Estimates, from a fitted model

# ML-estimated E_g [electronvolts]; ML-estimated melting point [K]
NaRh₀.₇Ru₀.₃F₆: 1.8, 560
BiZnBrO₂: 3.0, 1100
La₀.₉₆Ce₀.₀₄P₃O₉ [No. 20]: 7.9, 1200
Al₁.₉₆₆Ti₀.₀₃₄O₃: 5.5, 2100
H8PbC2.25O0.75Br4N6: 3.0, 470
Li₀.₆Ag₀.₄SbSe₂: 1.0, 860
Ca₂HAg₃Ge₆N₆: 1.8, 1100
Al₀.₆Ga₀.₄As₀.₅₆Sb₀.₄₄: 1.5, 1200
Bi₂ZnSe₄: 0.79, 1000
Li3InS3 [P-3c1]: 3.5, 1200
Pb₂MnO₂Br₂: 2.7, 960
Ag2BaGeS0.96Se3.04: 1.7, 1100
AsSeBr: 2.0, 520
Ba0.9Sr0.1Ti2O5: 3.4, 1900
Zn₂BaN₂: 1.4, 1500
GeTe₁.₆S₀.₄: 0.76, 770
Ni₂FeNbSe₆ [No. 161]: 0.46, 1200
LaTeF: 1.8, 1800
ZrAg₂Se₂S: 1.1, 1200
K3Ta3Bi2O12: 3.3, 1500
La₂CaSb₄Se₁₀: 0.9, 1200
Yb₂B₂I₂O₅: 3.3, 1500
Pb₀.₀₆Ba₀.₉₄O: 3.7, 1900
K₁.₉Na₀.₁NbAgS₄: 2.6, 1000